Estimates from a network trained on simulations

## SrCaNiPd in R3m, No. 160
ML-r²SCAN+rVV10 results
N(E_F): 0.420 per eV per atom

## Mg3Ag4Al in R-3m
ML-r2SCAN results
N(E_F): 0.232 per eV per atom